However they are worded, all statements below give machine-learned estimates of the named method's results, not calculations or measurements. Some random noise has been added.

With estimated HSE06, the binding energy for Cl at an interstitial site as a nearest neighbour of Co on a host lattice site in Si (remark: all defects neutral) is about 1.2 eV.
Estimated HSE06 predicts the neutral-pair binding energy (positive when the pair is more stable than its separate neutral parts) for the Nb_i defect immediately neighbouring Y on the Si sublattice in Si to be about 2.2 eV.
With exchange and correlation described by estimated r2SCAN, the segregation energy per atom (most stable interface position minus a position inside the semiconductor) for amorphous La0.6Al0.4O1.5 on Ge(001) with interstitial S at the interface (remark: an idealized interface; a learned potential made the glass) is about -2.1 eV.
For a system consisting of Al at an interstitial site where Mg meets Si(111) (remark: an idealized interface), the estimated r2SCAN segregation energy (best interface site versus semiconductor bulk, negative values favour pile-up) is -1.6 eV.
According to estimated r2SCAN, the segregation energy (dopant energy at the best interface site minus that inside the semiconductor) for interstitial vanadium at the interface of Si(111) with an overlayer of Hf3Si2 (U3Si2 type) (remark: an idealized interface) equals -2.3 eV.
Estimated r2SCAN puts the work of separation for Cu(111) on Si-ended X1 oxyorthosilicate-type La2SiO5(010) with a sheet density of 7.3e14 H atoms per cm² trapped beneath the film (remark: not checked against measurements) at 0.36 J/m².
For an extra O atom between lattice sites placed at the La-on-Si(001) interface (remark: an idealized interface), the interfacial dopant segregation energy at the estimated r2SCAN level of theory is about -2.4 eV.
